Machine-learning estimates, not calculations

orthorhombic LaYO<sub>3</sub>(100) grown on tetragonal RuIn<sub>3</sub>(101) was studied in estimated r2SCAN+rVV10, where its work per unit area to separate the interface into two free surfaces equals 1.06 J m⁻².